## Mg(AsF6)2 (P-1), (001) surface
ML-r2SCAN+rVV10 results
filled surface-state level above E_v: 0.375 eV